Surrogate-model predictions

When Sr(0001) on a TaSi2(0001) substrate is calculated with estimated r2SCAN+rVV10, the work of separation is 2.02 J/m². When Cmcm Zr3AlN(001) on Pm-3m LaSn3(111) is calculated with estimated r2SCAN+rVV10, the work of separation is 2.47 J/m². When cubic HfO2(110) on a Li2S(110) substrate is calculated with estimated r2SCAN+rVV10, the work of separation is 0.98 J/m². We ran estimated r2SCAN+rVV10 on Pd(100) on a Be(10-10) substrate and found that its work of separation is 4.74 J/m². We ran estimated r2SCAN+rVV10 on Ga(010)/Ti-ended TiB2(0001) (remark: this method has passed no lab check, and failed one on pairs that react) and found that its work of separation is 4.01 J/m². When PaIr3(100) on a Hf3Al3C5(0001) substrate is calculated with estimated r2SCAN+rVV10, the work of separation is 4.67 J/m². When Ta3Al2C(110) on an Ac(111) substrate is calculated with estimated r2SCAN+rVV10, the work of separation is 2.48 J/m². When SrMg(111) on a MgAu(100) substrate is calculated with estimated r2SCAN+rVV10, the work of separation is 2.33 J/m². When Fm-3m Cu(111) on R-3c InF3(11-20) is calculated with estimated r2SCAN+rVV10 (remark: this method failed a lab check: work of separation), the work of separation is 0.63 J/m². We ran estimated r2SCAN+rVV10 on Al(111)/PdCoO2(01−12) (remark: this method has passed no lab check, and failed one on pairs that react) and found that its work of separation is 2.57 J/m². We ran estimated r2SCAN+rVV10 on HfH2(101) on a TaP(101) substrate and found that its work of separation is 2.98 J/m². When P6/mmm TiB2(10-12) on I-4 Ni3P(110) is calculated with estimated r2SCAN+rVV10, the work of separation is 3.55 J/m². We ran estimated r2SCAN+rVV10 on ZrIr3(111) on a TaTe4(100) substrate and found that its work of separation is 1.92 J/m². We ran estimated r2SCAN+rVV10 on PaAs2(001) on a Ni3P(100) substrate and found that its work of separation is 2.21 J/m². We ran estimated r2SCAN+rVV10 on NbAs(001) on a LiBr(100) substrate (remark: this method failed a lab check: work of separation) and found that its work of separation is 0.93 J/m². We ran estimated r2SCAN+rVV10 on Rh(110) on a β-W(100) substrate and found that its work of separation is 5.89 J/m².